| Compound | Space group | Theory | Result |
|---|---|---|---|
| calcium copper antimonide (CaCu₂Sb₂) | C2/m | ML-r2SCAN | average elastic wave velocity vm 2.16 km/s |
| niobium molybdenum manganese phosphide (NbMoMn₃P₅) | I4/m | ML-r2SCAN | atomic volume 14.6 Å³/atom |